## cubic CoAl(100) on a cubic LiBr(100) substrate
ML-r2SCAN+rVV10 with HSE06 band edges results
remark: this method failed a lab check
n-type Schottky barrier height: 2.18 eV

## SiO2/HfO2 (amorphous, oxide dipole layer with Be/Te = 75/25)
ML-r2SCAN results
remark: a learned potential made the glass; this method failed a lab check; the HfO2 is largely crystalline
threshold voltage shift: -0.112 V

## Cmcm CaSO4(100) on Pca21 ZrO2(110), fit 2
ML-r2SCAN+rVV10 results
remark: this method failed a lab check
work of separation W_sep: 0.99 J/m²

## SrCa3Si2 (Pmc21), interstitial Sr, in the growth that favours it most
ML-r2SCAN with HSE06 band edges results
remark: further charges may be stable
E_form (EF at midgap): 2.42 eV

## Cu2NiUO6 (P21/c)
ML-r2SCAN+U and HSE06 results
electronic part of the relative permittivity (εel): 5.18

## calcium hafnium tin nitride (Ca3Hf5Sn2N10) (C2/m)
ML-r2SCAN results
K0: 167 GPa

## Fm-3m Al(110) on Pm-3m YMg(110), fit 2
ML-r2SCAN+rVV10 results
remark: this method failed a lab check
work of separation W_sep: 2.25 J/m²

## amorphous W50O50 at 1.914 g/cm³
ML-r2SCAN+rVV10 results
remark: a learned potential made the glass
modulus of elasticity: 123 GPa

## dysprosium vanadium iridium arsenide (DyVIr2As2) (I-42d), temperature: 300
ML-r2SCAN results
lattice contribution to the thermal conductivity at 300 K (directional average, single isotope per element, r2SCAN + BTE): 3.9 W/m-K

## a-SiYHfOxNy (Si:Y:Hf = 82:14:4, O:N = 94:6)
ML-r2SCAN results
remark: a learned potential made the glass
estimated gap with tail states: 4.13 eV

## beta-ZrMo2O8, (11-1) surface plane, from the bulk band edges
ML-HSE06 results
E_vac − E_VBM: 9.43 eV

## Al, dilute Ga impurity
ML-r2SCAN results
heat of solution ΔH_sol from the pure element: 0.30 eV